Machine-learning estimates, not calculations

According to ML-predicted r2SCAN+rVV10, P6/mmm TiB2(0001) on Pna21 ZnSiN2(100) (remark: this method failed a lab check: work of separation) has an interface separation energy of 4.29 J/m².
According to ML-predicted r2SCAN+rVV10, tetragonal PdHg(101) on a spinel Mg2GeO4(111) substrate (remark: this method failed a lab check: work of separation) has an interface separation energy of 1.37 J/m².
At the ML-predicted r2SCAN+rVV10 level, zircon-type ZrSiO4(110) on a trirutile MgTa2O6(100) substrate shows an interface separation energy of 2.43 J/m².
According to ML-predicted r2SCAN+rVV10, the Al3Sc(111)/ζ-Fe2N-type Mo2C(101) interface (remark: this method has passed no lab check, and failed one on pairs that react) has a work of interfacial separation per unit area of 3.45 J/m².
At the ML-predicted r2SCAN+rVV10 level, B20 PdGa(100) on a cubic YSb(100) substrate shows an interface separation energy of 1.43 J/m².
At the ML-predicted r2SCAN+rVV10 level, orthorhombic ScGe(010) on a hexagonal PbI2(0001) [4H polytype] substrate (remark: this method failed a lab check: work of separation) shows an interface separation energy of 0.5 J/m².
According to ML-predicted r2SCAN+rVV10, cubic ZrN(100) on a tetragonal CuAlS2(101) substrate (remark: this method failed a lab check: work of separation) has an interface separation energy of 1.22 J/m².
According to ML-predicted r2SCAN+rVV10, Pnma SrNbO3(101) on R-3m NaErS2(10-14) (remark: this method failed a lab check: work of separation) has an interface separation energy of 1.85 J/m².